Crystal  Symmetry  Functional  Predicted electronic band gap [eV]
Rb3KHg2H8  Cc  ML-r2SCAN  3.61